Machine-learning estimates, not calculations

With surrogate r2SCAN+rVV10, we obtain for P-3m1 Zr5Te6(10-10) on Im-3m Ta(110) a work of separation (WoS) of 2.7 J/m².
Calculations on P213 OsSi(100) on Pm-3m Ca3BiN(100) with surrogate r2SCAN+rVV10 yield a work of separation (WoS) of 2.3 J/m².
Calculations on a film of hexagonal LaZn5 (10-10) on hexagonal GaN (10-10) with surrogate r2SCAN+rVV10 (remark: this method failed a lab check: work of separation) yield a work of separation (WoS) of 2.6 J/m².
Calculations on a film of orthorhombic Zr3AlN (021) on trigonal NiTe2 (0001) with surrogate r2SCAN+rVV10 yield a work of separation (WoS) of 2.1 J/m².